## amorphous Si0.69Ba0.31O0.566N0.75
ML-r²SCAN+rVV10 results
remark: a learned potential made the glass
tensile modulus: 90 GPa

## amorphous Hf58W42
ML-DFT-r2SCAN results
remark: a learned potential made the glass; the modulus is about 15% above a fully relaxed glass's
tensile modulus: 117 GPa

## amorphous 41.8In2O3–58.2SiO2 (mol%)
ML-r²SCAN+rVV10 results
remark: a learned potential made the glass
tensile modulus: 89 GPa

## amorphous Hf57H43 (mass density 1.802 g cm⁻³)
ML-r²SCAN+rVV10 results
remark: a learned potential made the glass
tensile modulus: 103 GPa

## amorphous Se19Te81
ML-r²SCAN+rVV10 results
remark: a learned potential made the glass
tensile modulus: 18.3 GPa

## amorphous 28.2P2O5–53.8HfO2–17.9SiO2 (mol%)
ML-r²SCAN+rVV10 results
remark: a learned potential made the glass
tensile modulus: 73 GPa

## amorphous Al88B7Ni4Hf1 oxide
ML-r²SCAN+rVV10 results
remark: a learned potential made the glass
tensile modulus: 157 GPa

## amorphous W80Ta20
ML-DFT-r2SCAN results
remark: a learned potential made the glass; the modulus is about 15% above a fully relaxed glass's
tensile modulus: 213 GPa

## amorphous 43Al2O3–35B2O3–22Ta2O5 (mol%)
ML-r²SCAN+rVV10 results
remark: a learned potential made the glass
tensile modulus: 88 GPa

## amorphous Al87Hf13 oxynitride with 17% N
ML-r²SCAN+rVV10 results
remark: a learned potential made the glass
tensile modulus: 171 GPa

## amorphous Mg55Ni45 oxide
ML-r²SCAN+rVV10 results
remark: a learned potential made the glass
tensile modulus: 117 GPa

## amorphous Si51Co30Zr19
ML-DFT-r2SCAN results
remark: a learned potential made the glass; the modulus is about 15% above a fully relaxed glass's
tensile modulus: 169 GPa

## amorphous 45.5In2O3–23.6Al2O3–12.7Ga2O3–18.2ZnO (mol%)
ML-r²SCAN+rVV10 results
remark: a learned potential made the glass
tensile modulus: 113 GPa

## amorphous Al24As32Te34S10
ML-r²SCAN+rVV10 results
remark: a learned potential made the glass
tensile modulus: 30.4 GPa

## amorphous Nb78P12Co10
ML-DFT-r2SCAN results
remark: a learned potential made the glass; the modulus is about 15% above a fully relaxed glass's
tensile modulus: 139 GPa

## amorphous Si0.77Al0.23O1.442N0.295
ML-r²SCAN+rVV10 results
remark: a learned potential made the glass
tensile modulus: 104 GPa

## amorphous As45Se44Te11
ML-r²SCAN+rVV10 results
remark: a learned potential made the glass
tensile modulus: 16.3 GPa

## amorphous 31.5La2O3–37.8GeO2–22.4SnO2–8.4Ga2O3 (mol%)
ML-r²SCAN+rVV10 results
remark: a learned potential made the glass
tensile modulus: 84 GPa

## amorphous Fe68Zr13Mg19
ML-DFT-r2SCAN results
remark: a learned potential made the glass; the modulus is about 15% above a fully relaxed glass's
tensile modulus: 99 GPa

## amorphous Si32Ge8Se60
ML-r²SCAN+rVV10 results
remark: a learned potential made the glass
tensile modulus: 17.4 GPa

## amorphous Sb37Zn21Se42
ML-r²SCAN+rVV10 results
remark: a learned potential made the glass
tensile modulus: 31.0 GPa

## amorphous W49N20Zr31
ML-DFT-r2SCAN results
remark: a learned potential made the glass; the modulus is about 15% above a fully relaxed glass's
tensile modulus: 181 GPa

## amorphous 53TeO2–24TiO2–23ZnO (mol%)
ML-r²SCAN+rVV10 results
remark: a learned potential made the glass
tensile modulus: 59 GPa

## amorphous 75HfO2–25TiO2 (mol%)
ML-r²SCAN+rVV10 results
remark: a learned potential made the glass
tensile modulus: 145 GPa

## amorphous Ti55Ta38Zr7
ML-DFT-r2SCAN results
remark: a learned potential made the glass; the modulus is about 15% above a fully relaxed glass's
tensile modulus: 92 GPa

## amorphous Ge18S53In29
ML-r²SCAN+rVV10 results
remark: a learned potential made the glass
tensile modulus: 38.4 GPa

## amorphous 31Ta2O5–27.8Al2O3–41.3TiO2 (mol%)
ML-r²SCAN+rVV10 results
remark: a learned potential made the glass
tensile modulus: 113 GPa

## amorphous 46P2O5–30In2O3–24Bi2O3 (mol%)
ML-r²SCAN+rVV10 results
remark: a learned potential made the glass
tensile modulus: 58 GPa

## amorphous Zr54Sc19Ge27
ML-DFT-r2SCAN results
remark: a learned potential made the glass; the modulus is about 15% above a fully relaxed glass's
tensile modulus: 96 GPa

## amorphous As11Te80Se9
ML-r²SCAN+rVV10 results
remark: a learned potential made the glass
tensile modulus: 18.5 GPa

## amorphous Ga37Se63
ML-r²SCAN+rVV10 results
remark: a learned potential made the glass
tensile modulus: 33.1 GPa

## amorphous 48.3Al2O3–21.2Ta2O5–30.5TiO2 (mol%)
ML-r²SCAN+rVV10 results
remark: a learned potential made the glass
tensile modulus: 131 GPa